Surrogate-model predictions

Within ML-r2SCAN+rVV10, I-42d CuBSe2(103) on P4/mbm RbAlF4(100) is found to have a W_sep of 0.42 J/m².
Within ML-r2SCAN+rVV10, Fm-3m Cu(100) on Pbca HfO2(010) (remark: this method failed a lab check: work of separation) is found to have a W_sep of 1.47 J/m².
the tungsten(100) (Im-3m)/lanthanum dihydride (110) (Fm-3m) interface was studied in ML-r2SCAN+rVV10, where its W_sep equals 2.32 J/m².
the iron(100) (Im-3m)/scandium monotelluride (10-13) (P6₃/mmc) interface was studied in ML-r2SCAN+rVV10, where its W_sep equals 2.88 J/m².